Estimated by a model fitted to DFT

Crystal; Method; Remark; Result
Ce(001) on Si-ended Mo3Si(110) (A15 structure); ML-r2SCAN+rVV10; this method has passed no lab check, and failed one on pairs that react; reversible work per unit area to separate the interface into two free surfaces 3.16 J/m^2
Pnma BiCuS2(001) on F-43m InP(100); ML-r2SCAN+rVV10; -; work per unit area to separate the interface into two free surfaces 0.74 J/m^2
AgMg(110) in contact with ZnO(10−10); ML-r2SCAN+rVV10; this method failed a lab check: a work of adhesion's change between two substrates; reversible work per unit area to separate the interface into two free surfaces 1.43 J/m^2
cubic VH2(111)/tetragonal CdZnTe2(100) [zincblende (110)]; ML-r2SCAN+rVV10; this method failed a lab check: work of separation; work per unit area to separate the interface into two free surfaces 0.58 J/m^2
CrB-type NiB(010)/trigonal Sc2C(01-11); ML-r2SCAN+rVV10; -; work per unit area to separate the interface into two free surfaces 2.8 J/m^2
hexagonal Zr5Si3(10-10)/cubic TaC(100); ML-r2SCAN+rVV10; -; work per unit area to separate the interface into two free surfaces 3.18 J/m^2
bcc V(110)/orthorhombic YGe(010); ML-r2SCAN+rVV10; -; work per unit area to separate the interface into two free surfaces 3.5 J/m^2
L12 NbRh3(100)/L12 CuAu3(100); ML-r2SCAN+rVV10; -; work per unit area to separate the interface into two free surfaces 4.84 J/m^2
bcc Ta(110)/orthorhombic V6Si5(011); ML-r2SCAN+rVV10; -; work per unit area to separate the interface into two free surfaces 4.31 J/m^2
orthorhombic Sr3As4(110)/orthorhombic SiSe2(010); ML-r2SCAN+rVV10; -; work per unit area to separate the interface into two free surfaces 0.39 J/m^2
B2 HoRh(110)/hexagonal NdGa2(10-11); ML-r2SCAN+rVV10; -; work per unit area to separate the interface into two free surfaces 2.45 J/m^2
Hf(0001) in contact with VSi2(0001); ML-r2SCAN+rVV10; this method has passed no lab check, and failed one on pairs that react; reversible work per unit area to separate the interface into two free surfaces 4.41 J/m^2
P63/mcm Zr5Si3(10-10) on Pnma LaInO3(100); ML-r2SCAN+rVV10; this method failed a lab check: work of separation; work per unit area to separate the interface into two free surfaces 3.3 J/m^2
NiAl(110) on C(111) (diamond structure); ML-r2SCAN+rVV10; this method failed its lab check; reversible work per unit area to separate the interface into two free surfaces 1.17 J/m^2
B2 TbMg(110)/CsCl-type PrHg(100); ML-r2SCAN+rVV10; -; work per unit area to separate the interface into two free surfaces 2 J/m^2
rhombohedral Ni3Se2(01-12)/tetragonal ZrO2(100); ML-r2SCAN+rVV10; this method failed a lab check: work of separation; work per unit area to separate the interface into two free surfaces 0.37 J/m^2
tetragonal Ti5Te4(110)/spinel MgSc2S4(110); ML-r2SCAN+rVV10; this method failed a lab check: work of separation; work per unit area to separate the interface into two free surfaces 0.46 J/m^2
P63/mmc Hf2S(0001) on C2/m AlNbO4(110); ML-r2SCAN+rVV10; this method failed a lab check: work of separation; work per unit area to separate the interface into two free surfaces 2.56 J/m^2
P6/mmm ScB2(10-11) on Pm-3m Fe4N(110); ML-r2SCAN+rVV10; -; work per unit area to separate the interface into two free surfaces 3.94 J/m^2
Fm-3m NiO(100) on Pbcn Rh2S3(010); ML-r2SCAN+rVV10; -; work per unit area to separate the interface into two free surfaces 1.02 J/m^2
rock-salt NdTe(100)/rock-salt KI(100); ML-r2SCAN+rVV10; this method failed a lab check: work of separation; work per unit area to separate the interface into two free surfaces 0.24 J/m^2
cubic TbHg(100)/orthorhombic ThS2(011); ML-r2SCAN+rVV10; this method failed a lab check: work of separation; work per unit area to separate the interface into two free surfaces 2.14 J/m^2
tetragonal Pd4S(100)/orthorhombic Ta3N5(110); ML-r2SCAN+rVV10; this method failed a lab check: work of separation; work per unit area to separate the interface into two free surfaces 2.14 J/m^2
cubic ZrMo2(100)/cubic MgS(100); ML-r2SCAN+rVV10; this method failed a lab check: work of separation; work per unit area to separate the interface into two free surfaces 1.9 J/m^2
MAX-phase Ti2GaN(0001)/rhombohedral Sb(0001); ML-r2SCAN+rVV10; -; work per unit area to separate the interface into two free surfaces 2.14 J/m^2
orthorhombic SrNbO3(010)/hexagonal PtSn(10-10); ML-r2SCAN+rVV10; -; work per unit area to separate the interface into two free surfaces 1.54 J/m^2
Cmcm Zr3AlN(001) on Fm-3m VN(100); ML-r2SCAN+rVV10; -; work per unit area to separate the interface into two free surfaces 2.71 J/m^2
K(110) in contact with β-gallia-structured Ga2O3(100); ML-r2SCAN+rVV10; this method failed a lab check: a work of adhesion's change between two substrates; reversible work per unit area to separate the interface into two free surfaces 0.77 J/m^2
hexagonal Ta4AlC3(0001)/cubic Nb3Ge(111); ML-r2SCAN+rVV10; -; work per unit area to separate the interface into two free surfaces 3.9 J/m^2
orthorhombic Ir2Si(100)/orthorhombic W2C(010); ML-r2SCAN+rVV10; -; work per unit area to separate the interface into two free surfaces 5.56 J/m^2
cubic RuAl(110)/trigonal SiO2(10-10); ML-r2SCAN+rVV10; this method failed a lab check: work of separation; work per unit area to separate the interface into two free surfaces 2.71 J/m^2
I4/mmm Mn2Au(001) on Pna21 CdP2(010); ML-r2SCAN+rVV10; this method failed a lab check: work of separation; work per unit area to separate the interface into two free surfaces 1.97 J/m^2